formula & symmetry & system & functional & work function [eV] \\
\hline
La$_{4}$RuSe$_{3}$(001) slab & P2/c & - & ML-r2SCAN+rVV10 & 3.08 \\
OsSc$_{2}$(001) slab & I4/mmm & - & ML-r²SCAN & 3.14 \\
KIn9Ni3Hg2Pb & P3m1 & (01-18) surface & ML-r²SCAN & 3.74 \\
LaRu$_{2}$Sn$_{2}$Y(130) slab & Cm & - & ML-r²SCAN & 3.59 \\
LaPt3 & Pm-3m & (221) surface & ML-r²SCAN & 3.62 \\
C$_{4}$NbSc$_{5}$(001) slab & C2/m & - & ML-GGA-PBEsol & 3.05 \\
In(11-20) slab & P6$_{3}$/mmc & - & ML-r2SCAN+rVV10 & 4.02 \\
CdLi$_{2}$Si(0001) slab & P6$_{3}$/mmc & - & ML-r²SCAN & 2.29 \\
Sc3C2H & P-3m1 & (01-11) surface & ML-r²SCAN & 3.37 \\
RhTcV$_{2}$(211) slab & Fm-3m & - & ML-r²SCAN & 4.13 \\
Sn$_{3}$SrTeY$_{3}$(0001) slab & P-6c2 & - & ML-r²SCAN & 3.42 \\
PrRuGe & P4/nmm & (101) surface & ML-r²SCAN & 3.45 \\
OZnZr$_{3}$(110) slab & Pm-3m & - & ML-r²SCAN & 3.31 \\
AlGaMn$_{2}$Ti$_{4}$(111) slab & P-4m2 & - & ML-r²SCAN & 3.82 \\
CaMg(001) slab & P4/nmm & - & ML-GGA-PBEsol & 2.89 \\
Ir2Ga & C2/m & (20-1) surface & ML-r²SCAN & 5.04 \\
Al$_{2}$Cu$_{3}$Mn$_{6}$Pt$_{8}$Zn$_{25}$(010) slab & P2$_{1}$/m & - & ML-r²SCAN & 4.54 \\
LaZrAu2 & P2 & (101) surface & ML-r²SCAN & 3.27 \\
B$_{2}$Li$_{3}$(201) slab & P4/mbm & - & ML-GGA-PBEsol & 2.95 \\
Au$_{2}$Ga$_{2}$Mg$_{3}$(0001) slab & P3m1 & - & ML-r²SCAN & 3.37 \\
Ca$_{2}$FeSn$_{12}$Ta$_{3}$(0001) slab & P31m & - & ML-r²SCAN & 4.02 \\
Mg6Cu2C & P-3m1 & (01-11) surface & ML-r²SCAN & 3.62 \\
Hf$_{5}$Ru$_{4}$V(113) slab & P4/mmm & - & ML-r²SCAN & 3.80 \\
V$_{5}$W$_{2}$(11-20) slab & R-3m & - & ML-r²SCAN & 4.82 \\